A fitted model's guesses for known or invented materials:

With ML-r2SCAN, we obtain for a single niobium impurity atom in fcc platinum a ΔH_sol (elemental solute reference) of -3.55 eV.